Approximate values from a learned model (not calculations)

formula; symmetry; theory; remark; estimated bandgap energy [eV]
CaZr(NbO4)2; Pnma; ML-HSE06; -; 4.9
CdCs4Ge2O7; P-1; ML-G0W0 with spin-orbit coupling; -; 5.3
InAl3MgCaC4; P1; ML-HSE06; -; 2.0
Zr10Bi12GeSiO42; P1; ML-HSE06; -; 3.9
ZnPdMnO4; P4122; ML-HSE06; -; 1.6
H9C10BrO2; P21/c; ML-HSE06; -; 3.7
Zr5Te8; C2/m; ML-HSE06; -; 0.0
AuK2Ge3As; P213; ML-HSE06; -; 1.4
Bi6Al2Na3O15; P-4; ML-G0W0 with spin-orbit coupling; -; 1.5
Hf2Ta6TiSe12S6; Pm; ML-HSE06; -; 0.0
H28C35N8O8; P3; ML-HSE06; -; 2.8
Rb16PdGe7F46; I4/mmm; ML-HSE06; -; 4.4
GeBiB3; P21; ML-HSE06; -; 0.4
Fr4SrSmSb3; Ibam; ML-HSE06; 4f levels left out; 1.4
Bi6O8F; R-3; ML-HSE06; -; 0.0
CeLa3Cs3S8; P-1; ML-HSE06; -; 2.5
Ir3BiAg6Cl6F20; Pmm2; ML-HSE06; -; 0.1
Ga2Mg2S5; P-3m1; ML-HSE06; -; 2.3
Cs4ICl3; Cmmm; ML-HSE06; -; 5.4
Mn4Cr(OH)10F9·2H2O; P1; ML-HSE06; -; 2.9
TaSbO4; Pc; ML-DD-r2SCANH with spin-orbit coupling; -; 4.3
NiCaP4O12; C2/c; ML-HSE06; -; 6.2
NbSiS; P4/nmm; ML-HSE06; -; 0.0
La[B(OH)4](SO4)·H2O; P-1; ML-HSE06; -; 7.7
InNbSi; P4/nmm; ML-HSE06; -; 0.0
CsAg2F3; I4/mmm; ML-HSE06; -; 2.6
TiCs3F7; P4/mbm; ML-HSE06; -; 5.1
TaLiNa2S4; Pmn21; ML-HSE06; -; 3.8
Ga5InN4; Cm; ML-HSE06; -; 0.1
HgGa2Te4 (mercury gallium telluride); Pmn21; ML-G0W0 with spin-orbit coupling; -; 1.2
TiLa2SrN4; Cmcm; ML-G0W0 with spin-orbit coupling; -; 2.1
BaSr2Si3O9; P-1; ML-DD-RSH-CAM with spin-orbit coupling; -; 8.7